Machine-learning estimates, not calculations

Calculations on a pair made of a gallium-for-aluminum substitution and a nitrogen-for-oxygen substitution (Ga<sub>Al</sub>–N<sub>O</sub>) in sapphire (Al<sub>2</sub>O<sub>3</sub>) with ML-HSE06 yield a binding energy (positive if they attract) (Ga_Al(0) + N_O(+4) → Ga_Al–N_O(+4)) of 0.16 eV. Calculations on a pair made of a beryllium-for-boron substitution and a strontium-for-boron substitution (Be<sub>B</sub>–Sr<sub>B</sub>) in cubic BN with ML-predicted HSE06 yield a binding energy (positive if they attract) (between neutral defects) of 2.13 eV. With surrogate HSE06, we obtain for a pair made of a fluorine-for-oxygen substitution and a phosphorus-for-zirconium substitution (F<sub>O</sub>–P<sub>Zr</sub>) in monoclinic O<sub>2</sub>Zr a binding energy (positive if they attract) (between neutral defects) of 1.75 eV. With surrogate HSE06, we obtain for a pair made of a phosphorus-for-indium substitution and a tin-for-gallium substitution (P<sub>In</sub>–Sn<sub>Ga</sub>) in GaInO<sub>4</sub>Zn in P2/m, monoclinic (ordered alloy) a binding energy (positive if they attract) (P_In(0) + Sn_Ga(+1) → P_In–Sn_Ga(+1)) of 0.24 eV. Calculations on Mn on C's site next to a vacancy of Si in 4H-SiC in P63mc with surrogate HSE06 yield a binding energy (positive if they attract) (between neutral defects) of 5.53 eV. With ML-HSE06, we obtain for a pair made of a tin-for-indium substitution and a carbon interstitial (Sn<sub>In</sub>–C<sub>i</sub>) in bixbyite In<sub>2</sub>O<sub>3</sub> a binding energy (positive if they attract) (Sn_In(+1) + C_i(0) → Sn_In–C_i(+1)) of 0.21 eV. Calculations on a pair made of a boron-for-indium substitution and a fluorine interstitial (B<sub>In</sub>–F<sub>i</sub>) in zinc-blende InP with surrogate HSE06 yield a binding energy (positive if they attract) (Fermi level at the valence band's top) of 0.48 eV. With ML-estimated HSE06, we obtain for Mn on C's site next to Re on C's site in C in Fd-3m a binding energy (positive if they attract) (Mn_C(+1) + Re_C(+2) → Mn_C–Re_C(+3)) of 0.61 eV. With surrogate HSE06, we obtain for a pair made of an antimony-for-zirconium substitution and a silicon-for-hafnium substitution (Sb<sub>Zr</sub>–Si<sub>Hf</sub>) in ordered Hf<sub>0.5</sub>Zr<sub>0.5</sub>O<sub>2</sub> in Pc, monoclinic (ordered alloy) a binding energy (positive if they attract) (Sb_Zr(+1) + Si_Hf(+1) → Sb_Zr–Si_Hf(+2)) of 0.16 eV. Calculations on a pair made of a copper-for-silicon substitution and an oxygen vacancy (Cu<sub>Si</sub>–V<sub>O</sub>) in quartz (O<sub>2</sub>Si) in P3<sub>2</sub>21, trigonal with ML-predicted HSE06 yield a binding energy (positive if they attract) (Cu_Si(-2) + v_O(0) → Cu_Si–v_O(-2)) of 2.71 eV. Calculations on a pair made of a niobium-for-gallium substitution and a zinc-for-gallium substitution (Nb<sub>Ga</sub>–Zn<sub>Ga</sub>) in α-GaN with ML-HSE06 yield a binding energy (positive if they attract) (Fermi level at the conduction band's bottom) of 0.15 eV. With surrogate HSE06, we obtain for a pair made of a strontium-for-tungsten substitution and a manganese interstitial (Sr<sub>W</sub>–Mn<sub>i</sub>) in 2H-Se<sub>2</sub>W in P6<sub>3</sub>/mmc, hexagonal a binding energy (positive if they attract) (between neutral defects) of 3.49 eV. With surrogate HSE06, we obtain for C on Ga's site next to S on O's site in beta-Ga2O3 in C2/m a binding energy (positive if they attract) (between neutral defects) of 1.08 eV. Calculations on Re on Hf's site next to S on O's site in monoclinic HfO2 in P21/c with ML-estimated HSE06 yield a binding energy (positive if they attract) (Re_Hf(0) + S_O(0) → Re_Hf–S_O(0)) of 0.77 eV. With estimated HSE06, we obtain for Ga on La's site next to interstitial Ni in hexagonal La2O3 in P-3m1 a binding energy (positive if they attract) (Ga_La(0) + Ni_i(+1) → Ga_La–Ni_i(+1)) of 0.73 eV. With ML-HSE06, we obtain for a pair made of a fluorine-for-oxygen substitution and a molybdenum-for-yttrium substitution (F<sub>O</sub>–Mo<sub>Y</sub>) in C-type O<sub>3</sub>Y<sub>2</sub> a binding energy (positive if they attract) (F_O(+1) + Mo_Y(+1) → F_O–Mo_Y(+2)) of -0.1 eV. Calculations on a pair made of a strontium-for-titanium substitution and an yttrium-for-titanium substitution (Sr<sub>Ti</sub>–Y<sub>Ti</sub>) in anatase O<sub>2</sub>Ti in I4<sub>1</sub>/amd, tetragonal with ML-predicted HSE06 yield a binding energy (positive if they attract) (Sr_Ti(+1) + Y_Ti(0) → Sr_Ti–Y_Ti(+1)) of 0.26 eV. Calculations on a pair made of a hydrogen interstitial and a nitrogen self-interstitial (H<sub>i</sub>–N<sub>i</sub>) in 2H-AlN with ML-HSE06 yield a binding energy (positive if they attract) (H_i(-1) + N_i(-3) → H_i–N_i(-4)) of -0.71 eV. With ML-predicted HSE06, we obtain for a pair made of a substitutional phosphorus atom and a potassium interstitial (P<sub>Si</sub>–K<sub>i</sub>) in diamond cubic Si in Fd-3m, cubic a binding energy (positive if they attract) (P_Si(+1) + K_i(+1) → P_Si–K_i(+2)) of -0.44 eV. With estimated HSE06, we obtain for a pair made of a nitrogen-for-oxygen substitution and a niobium-for-scandium substitution (N<sub>O</sub>–Nb<sub>Sc</sub>) in cubic O<sub>3</sub>Sc<sub>2</sub> a binding energy (positive if they attract) (N_O(+4) + Nb_Sc(+2) → N_O–Nb_Sc(+6)) of -1.82 eV. With ML-predicted HSE06, we obtain for a pair made of a phosphorus-for-oxygen substitution and a fluorine interstitial (P<sub>O</sub>–F<sub>i</sub>) in fluorite CeO<sub>2</sub> a binding energy (positive if they attract) (P_O(+5) + F_i(-1) → P_O–F_i(+4)) of 1.64 eV. With ML-estimated HSE06, we obtain for P on S's site next to Ti on Zn's site in zinc-blende ZnS in F-43m a binding energy (positive if they attract) (P_S(-1) + Ti_Zn(+2) → P_S–Ti_Zn(+1)) of 1.5 eV. With ML-estimated HSE06, we obtain for a pair made of a chlorine-for-arsenic substitution and a fluorine-for-arsenic substitution (Cl<sub>As</sub>–F<sub>As</sub>) in zinc-blende AsGa in F-43m, cubic a binding energy (positive if they attract) (Cl_As(+2) + F_As(0) → Cl_As–F_As(+2)) of 0.8 eV. With surrogate HSE06, we obtain for In on Ga's site next to interstitial F in zinc-blende GaSb in F-43m a binding energy (positive if they attract) (Fermi level at mid-gap) of 0.02 eV.